The following values are all machine-learning estimates of the named functional's results, rather than calculations or measurements. Some random noise has been added.

The estimated HSE06 functional places the pairwise binding energy for one Se atom in place of a host O atom with an interstitial N atom as its nearest neighbour in Al2O3 (C2/m) (remark: all defects neutral) at about 0.0 eV.
This section concerns a pair of adjacent defects in monolayer MoSe2 comprising the Cu adatom and one Nb atom adsorbed on the sheet, whose binding energy (energy released when two neutral defects form a neutral pair) in estimated HSE06 is 0.0 eV.
Property: defect binding energy (pair and separate parts all uncharged, positive means bound); system: Nb at an interstitial site in the first coordination shell of Si at a site normally held by Zr in ZrO2 (P21/c); estimated HSE06 value: about 3.0 eV.
Applied to one Bi atom in place of a host O atom next to one Cl atom in an interstitial position in cuprite Cu2O, estimated HSE06 gives the pair binding strength (energy by which the neutral pair lies below its separate neutral constituents) as about 0.34 eV.
Result for tetragonal SrTiO3 with a single In atom replacing Sr sitting right next to substitutional Co on the Sr site, estimated HSE06 level, defect-pair binding energy (all species neutral, positive for attraction): 0.7 eV.
Estimated HSE06 puts the binding energy for a defect pair in GaAs with Te occupying one As site next to Cr at an interstitial site (remark: all defects neutral) at 0.4 eV.
The short answer is that the estimated HSE06 pair dissociation energy (energy needed to split the neutral pair into isolated neutral defects) for an extra Sc atom between lattice sites adjacent to the N-on-O substitution in ZrSiO4 (I41/amd) is 5.27 eV.
In the case of Ta at an interstitial site as a nearest neighbour of the Fe interstitial in Hf0.5Zr0.5O2 in hafnia's polar orthorhombic form, with Hf and Zr in alternate (001) planes, the neutral-pair binding energy (positive when the pair is more stable than its separate neutral parts) from estimated HSE06 is 0.5 eV.
Estimated HSE06 predicts the pairwise binding energy for interstitial N and vanadium occupying one Si site side by side in β-Si3N4 (remark: all defects neutral) to be 4.18 eV.
The estimated HSE06 number for the binding energy (drop in energy from two distant neutral defects to one neutral pair) of the Na_i defect directly beside an extra Ni atom between lattice sites in bulk hexagonal BN is about 2.37 eV.
For the pair binding energy (neutral charge states, negative if unbound) for the first-neighbour pair formed by a single P atom replacing O and the Cu interstitial in monoclinic HfO2, the estimated HSE06 value is about 3.33 eV.
Estimated HSE06 puts the pair binding energy for rutile TiO2 containing Ta at a site normally held by Ti and Fe substituting for Ti as nearest neighbours (remark: all defects neutral) at 2.95 eV.
The estimated HSE06 result for the defect-defect binding energy of a pair of adjacent defects in ZnTe (F-43m) comprising In at a site normally held by Zn and Nb on the Zn sublattice (remark: all defects neutral) is 1.0 eV.
Note on the nearest-neighbour configuration of the Br-on-Se substitution and a single Ta adatom in monolayer WSe2: binding energy (drop in energy from two distant neutral defects to one neutral pair) with estimated HSE06 is 2.5 eV.
In the case of Fe substituting for Cu adjacent to Ca on the Cu sublattice in cuprite Cu2O, the neutral-pair binding energy from estimated HSE06 is 1.0 eV.
We report the estimated HSE06 complex binding energy (sum of the two neutral formation energies minus that of the neutral pair) for a complex of vanadium at a site normally held by B and one Mn atom in an interstitial position at nearest-neighbour separation in BN (P63/mmc) as 1.88 eV.
Estimated neutral-pair binding energy for N at an interstitial site immediately neighbouring an interstitial Ru atom in bulk 2H-MoS2 (estimated HSE06): about 1.70 eV.
